1. KCl(100) [Fm-3m] on W(111) [Pm-3n]: ML-r2SCAN+rVV10 (remark: this method failed a lab check) interfacial work of separation 0.81 J m-2